| Formula | Space group | Case | Functional | Remark | Result |
|---|---|---|---|---|---|
| MgIn₃AsSe₄ (11-20) | R3m, #160 | - | ML-r²SCAN+rVV10 | - | VBM depth below vacuum 5.68 eV |
| Na₂Ge₃P₃ | C2/m, #12 | vacant P site (VP) | ML-DD-RSH-CAM | further charges may be stable | ε(0/-) − E_v 0.79 eV |
| SrZrO₃/SrHf₀.₂₅Ti₀.₇₅O₃ heterostructure (substrate: SrSnO₃(001)) | - | - | an ML model of a dielectric-dependent hybrid + spin-orbit coupling | this method failed a lab check | band offset CBM(second layer) − CBM(first layer) -1.67 eV |
| NaLiHfN₂ | P3m1, #156 | - | ML-DFT (r2SCAN) | - | enthalpy of formation -1.10 eV atom⁻¹ |